Estimated by a model fitted to DFT

P6/mmm CoSn(0001) on P-3m1 La2O3(0001) was studied in ML-estimated r²SCAN+rVV10 (remark: this method failed a lab check: work of separation), where its work of separation (WoS) equals 1 J/m2.